Estimates from a network trained on simulations for real and hypothetical materials

formula  space group  functional  result
AgYP2S6  P-31c, #163  ML-r2SCAN  ion-clamped dielectric constant (r²SCAN) 5.6
Tb2SeTe2  R-3m  ML-r2SCAN  ion-clamped dielectric constant (r²SCAN) 7.7
lithium scandate  P63/mmc, #194  ML-HSE06  optical permittivity ε_opt 3.6
Eu5Y3O12  I212121, #24  ML-r²SCAN and HSE06  optical permittivity ε_opt 3.8
1:2 ordered perovskite barium magnesium tantalate  -  ML-HSE06  optical permittivity ε_opt 4.0
tin(IV) bromide  C2/m, #12  ML-r²SCAN and r²SCAN+rVV10  optical permittivity ε_opt 3.6
NaCaBiTi3O3F12  Cc  ML-r²SCANh  optical permittivity ε_opt 2.8
Sr2Ga2GeO7  C2, #5  ML-HSE06  optical permittivity ε_opt 3.0
MgInAlSe4  I-4, #82  ML-r²SCANh  optical permittivity ε_opt 5.3
Ra2SiSe4  Pnma  ML-HSE06  optical permittivity ε_opt 5.2
Y3PuUSnO11  P-1  ML-r2SCAN  optical permittivity ε_opt 5.1
In4SnO8  C2/m  ML-r²SCANh  optical permittivity ε_opt 3.8
Cs2W3O8(TeO3)2  P-1, #2  ML-r2SCAN  optical permittivity ε_opt 3.8
Sr4H4ICl3  I41, #80  ML-HSE06  optical permittivity ε_opt 3.5
Sr2SiBi8PtO20  I-4, #82  ML-r2SCAN  optical permittivity ε_opt 6.2
Li2ZnSiSe4  I-4  ML-r²SCANh  optical permittivity ε_opt 4.8